These calculated values have been blurred a little, so none is exact.

If you need the pair binding energy (neutral pair from neutral constituents, energy released on pairing) for a nitrogen–oxygen defect pair (N_C–O_C) in 4H-CSi (P63mc), approximate HSE gives about 0.74 eV.
For Al on Si's site next to interstitial H in diamond cubic Si (Fd-3m), the pair binding energy (neutral pair from neutral constituents, energy released on pairing) at the approximate HSE level of theory is 2.13 eV.
We consider a titanium–zirconium defect pair (Ti_Hf–Zr_Hf) in monoclinic HfO2 (P21/c), for which the approximate HSE pair binding energy (neutral pair from neutral constituents, energy released on pairing) is 0.5 eV.
Here the pair binding energy (neutral pair from neutral constituents, energy released on pairing) for a sulfur–titanium defect pair (S_C–Ti_Si) in 4H-CSi (P63mc) is given by approximate HSE as about 1.77 eV.
The short answer is that the approximate HSE pair binding energy (neutral pair from neutral constituents, energy released on pairing) for a silicon–vacancy defect pair (Si_Ga–v_In) in CuAu-I ordered As2GaIn (an ordered alloy) (remark: Si_Ga–v_In can rearrange into a lower defect; v_In can rearrange into a lower defect) is 0.72 eV.
The approximate HSE data give the pair binding energy (neutral pair from neutral constituents, energy released on pairing) for a nitrogen–sodium defect pair (N_O–Na_Zn) in OZn (remark: a level of Na_Zn may be missing) as about 1.2 eV.
Density functional theory with approximate HSE puts the pair binding energy (neutral pair from neutral constituents, energy released on pairing) for a bismuth–nickel defect pair (Bi_Si–Ni_i) in Si at about -0.19 eV.
In approximate HSE, the pair binding energy (neutral pair from neutral constituents, energy released on pairing) associated with a carbon–lanthanum defect pair (C_O–La_Zr) in monoclinic O2Zr (P21/c) is about 3.42 eV.
